Estimates from a network trained on simulations for possibly hypothetical materials (not calculations).

We ran ML-r²SCAN on VSc2N3 (20-1) [C2/m, No. 12] and found that its E_surf is 1.40 J m-2.

We ran ML-HSE on SnInAgSe4 [I-4, No. 82] and found that its clamped-ion dielectric permittivity ε(∞) is 7.02.